Approximate values: calculated results with some random noise added.

Entry for the Ge/Si(110) heterostructure with an interfacial Ge or Si atom replaced by Tl (2D concentration of 0.8×10¹⁴ atoms per cm²): approximate DFT-r2SCAN impurity energy at the interface relative to the Si interior = about -0.2 eV.
Here the impurity energy at the interface relative to the Ge interior for Cu_i at the Ge/Si(111) heterointerface (2D concentration of 1.95×10¹⁴ atoms per cm²) (remark: another sort of site lies lower) is given by approximate DFT-r2SCAN as about -0.58 eV.
System: In<sub>0.5</sub>Al<sub>0.5</sub>As on (001) In<sub>0.5</sub>Ga<sub>0.5</sub>As with Sb substitution for As at the interface (2D concentration of 0.72×10¹⁴ atoms per cm²); functional: approximate DFT-r2SCAN; interface segregation energy with respect to a bulk-like site in In<sub>0.5</sub>Al<sub>0.5</sub>As: -0.15 eV.
For H_i at the Ge/Si<sub>0.25</sub>Ge<sub>0.75</sub>(001) heterointerface (2D concentration of 1.59×10¹⁴ atoms per cm²) (remark: the alloy is an ordered stand-in), the impurity energy at the interface relative to the Ge interior expected from approximate DFT-HSE06 is about -0.1 eV.
At the approximate DFT-r2SCAN level, the impurity energy at the interface relative to the Ge interior for Cl_i at the Ge/Si<sub>0.25</sub>Ge<sub>0.75</sub>(001) heterointerface (2D concentration of 0.79×10¹⁴ atoms per cm²) (remark: another sort of site lies lower; the alloy is an ordered stand-in) is -0.12 eV.
For an interstitial O atom at the Si<sub>0.5</sub>Ge<sub>0.5</sub>-on-Si(111) interface (2D concentration of 1.95×10¹⁴ atoms per cm²) (remark: the alloy is an ordered stand-in), approximate DFT-HSE06 gives the interface segregation energy with respect to a bulk-like site in Si<sub>0.5</sub>Ge<sub>0.5</sub> as about 0.1 eV.
Evaluating the interface segregation energy with respect to a bulk-like site in AlN for zinc sitting on aluminum or gallium sites where the AlN layer meets the underlying GaN(0001) (2D concentration of 2.85×10¹⁴ atoms per cm²) with approximate DFT-HSE06 gives -0.22 eV.
Using approximate DFT-HSE06, we find that the interface segregation energy with respect to a bulk-like site in GaAs for boron sitting on aluminum or gallium sites where the Al<sub>0.5</sub>Ga<sub>0.5</sub>As layer meets the underlying GaAs(001) (2D concentration of 1.56×10¹⁴ atoms per cm²) is about 0.00 eV.
Approximate DFT-r2SCAN predicts the impurity energy at the interface relative to the Si interior for C in place of Ge or Si at the interface of Ge on Si(111) (1.95×10¹⁴ per cm²) to be about -0.03 eV.
Q: What is the approximate DFT-r2SCAN impurity energy at the interface relative to the Si interior for aluminum occupying germanium or silicon sites at the interface of silicon grown on (001)-oriented Si<sub>0.75</sub>Ge<sub>0.25</sub> (2D concentration of 1.66×10¹⁴ atoms per cm²) (remark: the alloy is an ordered stand-in)? A: -0.13 eV.
